ML estimates for real and hypothetical materials (not first-principles results):

crystal; functional; energy per unit interface area [J/m^2]
diamond(111)/LaPt2 interface; ML-DFT-r2SCAN; 3.7
H-terminated diamond(111)/tantalum disilicide interface; ML-DFT-r2SCAN; 1.3
aluminum arsenide (001)/Pt2Te3 interface; ML-DFT-r2SCAN; 0.6
silicon(111)/pentatungsten trisilicide interface, with In segregation; ML-DFT-r2SCAN; 1.4
Pd2B on diamond(111); ML-DFT-r2SCAN; 3.6
NbN on CdTe(001); ML-DFT-r2SCAN; 0.3
indium arsenide (110)/Zr3Cu4Si2 interface; ML-DFT-r2SCAN; 0.4
diamond(110)/La5Si3 interface; ML-DFT-r2SCAN; 3.6
diamond(110)/vanadium disilicide interface; ML-DFT-r2SCAN; 4.1
V3Sn on ZnS(001); ML-DFT-r2SCAN; 0.7
indium arsenide (100)/trivanadium silicide interface; ML-DFT-r2SCAN; 0.8
α-Ga2O3(11-20)/ScNi2 interface; ML-DFT-r2SCAN; -3.3